A fitted model's guesses for possibly hypothetical materials (not calculations)

| Compound | Space group | Method | Remark | Maximum zone-center phonon frequency (no LO-TO splitting) [cm-1] |
|---|---|---|---|---|
| Sr3VO6 | No. 2 | ML-r²SCAN | without LO-TO splitting | 848 |